ML estimates for real and hypothetical materials.

ML-HSE06 + spin-orbit coupling gives In0.4375Ga0.5625As0.375Sb0.625/AlSb on GaAs(001) (remark: this method failed a lab check) a hole barrier from the first layer into the second of 0.27 eV.

ML-DFT-r2SCAN predicts that a HfMo6Nb5(310) slab (P4/mmm, no. 123) has a work function of 3.92 eV.

ML-HSE06 + spin-orbit coupling gives In0.1875Ga0.8125As/In0.125Ga0.875As0.875Sb0.125 on GaAs(001) (remark: this method failed a lab check) a hole barrier from the first layer into the second of -0.19 eV.

ML-DFT-r2SCAN gives a neutral B vacancy (V_B) in huntite-type B4O12Sc3Y (B-rich regime) a defect formation energy of 9.89 eV.

ML-HSE06 + spin-orbit coupling gives the In0.0625Al0.8125Ga0.125N/Ga0.9375Al0.0625N heterojunction (substrate: GaN(10−10)) (remark: this method failed a lab check) an electron barrier from the first layer into the second of -0.59 eV.

ML-r2SCAN with hybrid band edges gives amorphous CaO/4H-SiC (remark: a learned potential made the glass; this method failed a lab check) an electron barrier of -0.60 eV.

ML-HSE06 + spin-orbit coupling gives In0.3125Ga0.6875As0.375Sb0.625/InAs0.6875P0.3125 on InAs(110) (remark: this method failed a lab check) an electron barrier from the first layer into the second of -0.35 eV.

ML-DFT-r2SCAN gives InAlP2(110) contacted by Pd2As an interface energy of 0.39 J/m².

ML-r2SCAN+rVV10 predicts that a GaSn2(001) slab (P-1, no. 2) has a surface energy of 0.52 J/m².

ML-r2SCAN+U gives As2Cr3O16Ti3 (P1, no. 1) a shear modulus of 85 GPa.

ML-DFT-r2SCAN gives an O4Sc2Zn(100) slab (C2/m, no. 12) (from the bulk band edges) an ionization potential of 6.70 eV.

ML-DFT-HSE06 gives MgO8Ta2Zr (C2/c, no. 15) (remark: without LO-TO splitting) a top optical phonon of 867 cm⁻¹.